ML estimates for possibly hypothetical materials (not calculations):

ML-DFT-r2SCAN predicts that Ca3Mg9AlCu2 (Pm) has an estimated E_gap of 0.0 eV.